Estimates for ideal, clean interfaces

estimated r²SCAN+rVV10 gives osmium (0001) on FeB-structured hafnium monosilicide (111) (remark: this method has passed no lab check, and failed one on pairs that react) a work of separation of 4.2 J/m².
estimated r²SCAN+rVV10 gives the YGe (111)/Bi$_2$Te$_2$Se (0001) interface (remark: this method failed a lab check: work of separation) a work of separation of 0.6 J/m².
estimated r²SCAN+rVV10 gives aluminum (001) on Ca-terminated orthorhombic perovskite-structured calcium stannate (010) (remark: this method failed a lab check: a work of adhesion's change between two substrates) a work of separation of 1.4 J/m².
estimated r²SCAN+rVV10 predicts that the VIr$_3$ (111)/BaMg$_2$As$_2$ (0001) interface (remark: this method failed a lab check: work of separation) has a work of separation of 1.8 J/m².
estimated r²SCAN+rVV10 predicts that the tantalum dioxide (110)/technetium (0001) interface has a work of separation of 2.4 J/m².
estimated r²SCAN+rVV10 gives silver (001) on Ti-terminated Mn5Si3-structured pentatitanium trisilicide (10−11) (remark: this method has passed no lab check, and failed one on pairs that react) a work of separation of 2.7 J/m².
estimated r²SCAN+rVV10 predicts that the bismuth trifluoride (101)/strontium bromide (110) interface has a work of separation of 0.6 J/m².
estimated r²SCAN+rVV10 predicts that the protactinium nitride (100)/K$_2$Pt (111) interface (remark: this method failed a lab check: work of separation) has a work of separation of 1.2 J/m².
estimated r²SCAN+rVV10 predicts that the nickel (100)/strontium molybdate (001) interface (remark: this method failed a lab check: work of separation) has a work of separation of 1.2 J/m².
estimated r²SCAN+rVV10 predicts that TiN(001) on Pd2Si(0001) (Fe2P structure) (remark: this method has passed no lab check, and failed one on pairs that react) has a work of separation of 2 J/m².
estimated r²SCAN+rVV10 predicts that the NiSi$_3$P$_4$ (102)/zirconium trisulfide (001) interface has a work of separation of 0.3 J/m².
estimated r²SCAN+rVV10 gives rhenium (0001) on fluorite-structured ceria (110) (remark: this method failed a lab check: a work of adhesion's change between two substrates) a work of separation of 1.8 J/m².
estimated r²SCAN+rVV10 gives the zirconium monosulfide (001)/calcium tungstate (001) interface (remark: this method failed a lab check: work of separation) a work of separation of 1.2 J/m².
estimated r²SCAN+rVV10 gives Pm-3n Nb3Ge(110) on C2/m SrBi2O4(100) (remark: this method failed a lab check: work of separation) a work of separation of 1.6 J/m².
estimated r²SCAN+rVV10 gives the niobium (111)/TbMg (111) interface a work of separation of 2.7 J/m².
estimated r²SCAN+rVV10 predicts that the zirconium diboride (10-11)/magnesium antimonide (01-11) interface (remark: this method failed a lab check: work of separation) has a work of separation of 1.3 J/m².